# Output of a DFT surrogate for possibly hypothetical materials (not calculations)

According to ML-DFT (r2SCAN), TiNb3AlRu5 intermetallic (P4/mmm, tetragonal) (remark: probably metallic, and in good metals electrons carry most of the heat) has a lower limit of lattice thermal conductivity of 1.14 W/m-K.

According to ML-DFT (r2SCAN), YURhC (yttrium uranium rhodium carbide) (P-3m1, trigonal) (remark: probably metallic, and in good metals electrons carry most of the heat) has a lower limit of lattice thermal conductivity of 0.686 W/m-K.

At the ML-DFT (r2SCAN) level, Sr2InPO6 (Fm-3m, cubic) shows a lower limit of lattice thermal conductivity of 1.66 W/m-K.

At the ML-DFT (r2SCAN) level, La3Nb3Zn2Ge6Sb7 (P63mc, hexagonal) (remark: probably metallic, and in good metals electrons carry most of the heat) shows a lower limit of lattice thermal conductivity of 0.718 W/m-K.

According to ML-r2SCAN+rVV10, Ba3Al3P5 (barium aluminum phosphide) (R-3c, rhombohedral) has a lower limit of lattice thermal conductivity of 0.603 W/m-K.

At the ML-DFT (r2SCAN) level, LaZrZn4 intermetallic (F-43m, cubic) (remark: probably metallic, and in good metals electrons carry most of the heat) shows a lower limit of lattice thermal conductivity of 0.712 W/m-K.

According to ML-DFT (r2SCAN), Hf3Si2 (hafnium silicide) (P4/mbm, tetragonal) (remark: probably metallic, and in good metals electrons carry most of the heat) has a lower limit of lattice thermal conductivity of 0.92 W/m-K.

According to ML-DFT (r2SCAN), LaTi4Bi8 intermetallic (C2, monoclinic) (remark: probably metallic, and in good metals electrons carry most of the heat) has a lower limit of lattice thermal conductivity of 0.429 W/m-K.

At the ML-r2SCAN+rVV10 level, C4H5CaN9 (P21/c, monoclinic) shows a lower limit of lattice thermal conductivity of 1.21 W/m-K.

At the ML-DFT (r2SCAN) level, Mo6Pt7 intermetallic (R-3m, rhombohedral) (remark: probably metallic, and in good metals electrons carry most of the heat) shows a lower limit of lattice thermal conductivity of 0.96 W/m-K.

At the ML-r2SCAN+rVV10 level, MgAl2Se4 (R-3m) shows a lower limit of lattice thermal conductivity of 0.578 W/m-K.

At the ML-r2SCAN+U level, Be3Mn3O8 (C2/m) shows a lower limit of lattice thermal conductivity of 2.30 W/m-K.